crystal, theory, remark, per-atom formation energy [eV atom⁻¹]
amorphous Zr85Mo11Al4 oxide, ML-r²SCAN+rVV10, a learned potential made the glass, -3.46
"carbon-hydrogen glass (60 at.% C and 40 at.% H, mass density 2.306 g cm⁻³)", ML-r²SCAN+rVV10, a learned potential made the glass, 0.25
Sn0.52Ge0.29W0.19O2.19 glass, ML-r²SCAN+rVV10, a learned potential made the glass, -1.79
amorphous Y78Si11Zr11 oxide, ML-r²SCAN+rVV10, a learned potential made the glass, -3.74
amorphous Fe46P16Co27Al11, ML-r²SCAN, a learned potential made the glass, -0.16
non-crystalline Fe0.82Ta0.04Ge0.11P0.03, ML-r²SCAN, a learned potential made the glass, 0.05
amorphous Te51In28Ge21 oxide, ML-r²SCAN+rVV10, a learned potential made the glass, -1.45
amorphous Fe90Zr6Ni4, ML-r²SCAN, a learned potential made the glass, 0.09
Hf0.61Si0.28Y0.11O1.945 glass, ML-r²SCAN+rVV10, a learned potential made the glass, -3.52
"BHfOxNy glass (B:Hf = 58:42, O:N = 26:74)", ML-r²SCAN+rVV10, a learned potential made the glass, -1.74
Ga0.46Ge0.1P0.07Se0.37 glass, ML-r²SCAN+rVV10, a learned potential made the glass, -0.40
In0.11Sb0.06Se0.83 glass, ML-r²SCAN+rVV10, a learned potential made the glass, -0.11